Values estimated by a neural network for real and hypothetical materials

ML-HSE06 hybrid DFT run on orthorhombic TaMnBaN3 (space group Pnma), (1 0 1) slab, from the bulk band edges finished: ionization potential = 2.8 eV
ML-r2SCAN+U run on rhombohedral BaW2P2O8 (space group R-3), (0001) slab, from the bulk band edges finished: ionization potential = 3.4 eV
ML-r2SCAN+rVV10 run on Cs2Ba2US6 (space group C2/m), (210) surface, from the bulk band edges finished: ionization potential = 4.8 eV
ML-r2SCAN meta-GGA run on monoclinic AgMnSe2O8 (space group C2/m), (0 0 1) slab, from the bulk band edges finished: ionization potential = 5.7 eV
ML-r2SCAN+rVV10 run on rhombohedral SmCsS2 (space group R-3m), (10-11) slab, from the bulk band edges (remark: 4f levels left out) finished: ionization potential = 4.3 eV
ML-r2SCAN+U run on triclinic CuDy2Ge4O12 (space group P-1), (2 1 2) slab, from the bulk band edges (remark: 4f levels left out) finished: ionization potential = 7.4 eV
ML-r2SCAN+rVV10 run on orthorhombic ScCuBaS3 (space group Cmcm), (0 1 1) slab, from the bulk band edges finished: ionization potential = 5.2 eV
ML-r2SCAN meta-GGA run on Zn2SiO5 (space group Imm2), (100) surface, from the bulk band edges finished: ionization potential = 7.0 eV
ML-r2SCAN meta-GGA run on C30H34O8 (space group C2), (101) surface, from the bulk band edges finished: ionization potential = 5.7 eV
ML-HSE06 hybrid DFT run on triclinic CaZn2P2O8 (space group P-1), (0 1 0) slab, from the bulk band edges finished: ionization potential = 8.5 eV
ML-HSE06 hybrid DFT run on rhombohedral Cs4RuN6O12 (space group R-3), (10-11) slab, from the bulk band edges finished: ionization potential = 5.8 eV
ML-HSE06 hybrid DFT run on tetragonal NaHF2 (space group I4/mcm), (1 0 0) slab, from the bulk band edges finished: ionization potential = 10.3 eV
ML-HSE06 hybrid DFT run on TiAs2S7 (space group Fddd), (311) surface, from the bulk band edges finished: ionization potential = 6.6 eV
ML-r2SCAN meta-GGA run on cubic ErYGd2O6 (space group F-43m), (1 1 0) slab, from the bulk band edges (remark: 4f levels left out) finished: ionization potential = 4.8 eV
ML-r2SCAN meta-GGA run on Ba2LaTaO6 (space group C2/m), (001) surface, from the bulk band edges finished: ionization potential = 3.1 eV
ML-r2SCAN+rVV10 run on Mg3Te2S (space group Cc), (100) surface, from the bulk band edges finished: ionization potential = 6.3 eV
ML-r2SCAN meta-GGA run on monoclinic ordered Mo0.25W0.75O3 (space group Pm), (1 0 1) slab, from the bulk band edges finished: ionization potential = 8.9 eV
ML-HSE06 hybrid DFT run on SrCr2(P2O7)2 (space group P-1), (100) surface, from the bulk band edges finished: ionization potential = 8.6 eV
ML-r2SCAN meta-GGA run on orthorhombic ThCoH2CN4 (space group Pnnm), (1 0 0) slab, from the bulk band edges finished: ionization potential = 4.5 eV
ML-HSE06 hybrid DFT run on AgInOS (space group Cc), (010) surface, from the bulk band edges finished: ionization potential = 6.5 eV
ML-r2SCAN+U run on rhombohedral CuPbF6 (space group R-3m), (10-10) slab, from the bulk band edges finished: ionization potential = 8.9 eV
ML-r2SCAN meta-GGA run on rhombohedral Hf2PbSrO6 (space group R3), (10-14) slab, from the bulk band edges finished: ionization potential = 5.7 eV
ML-HSE06 hybrid DFT run on cubic RbCrF6 (space group Fm-3m), (1 1 1) slab, from the bulk band edges finished: ionization potential = 9.5 eV
ML-r2SCAN+U run on trigonal W2InGaO8 (space group P-3m1), (0001) slab, from the bulk band edges finished: ionization potential = 6.9 eV
ML-HSE06 hybrid DFT run on triclinic C5H10N3O4P (space group P-1), (1 0 -1) slab, from the bulk band edges finished: ionization potential = 6.5 eV
ML-r2SCAN+rVV10 run on triclinic C7H9Br4Cd2NO (space group P-1), (1 0 0) slab, from the bulk band edges finished: ionization potential = 7.0 eV
ML-HSE06 hybrid DFT run on triclinic C10H14N2O4 (space group P-1), (1 -1 1) slab, from the bulk band edges finished: ionization potential = 6.5 eV
ML-r2SCAN+rVV10 run on CrSbSe3 (space group Pnma), (001) surface, from the bulk band edges finished: ionization potential = 5.2 eV
ML-r2SCAN meta-GGA run on triclinic Ti2MnO5 (space group P-1), (0 0 1) slab, from the bulk band edges finished: ionization potential = 5.3 eV
ML-r2SCAN meta-GGA run on monoclinic PtP2 (space group C2/c), (4 2 -1) slab, from the bulk band edges finished: ionization potential = 5.5 eV
ML-HSE06 hybrid DFT run on monoclinic VGa2MgO6 (space group C2/c), (1 1 -1) slab, from the bulk band edges finished: ionization potential = 7.5 eV
ML-r2SCAN+rVV10 run on Cd2Cu2P2Se6 (space group C2/m), (110) surface, from the bulk band edges finished: ionization potential = 5.3 eV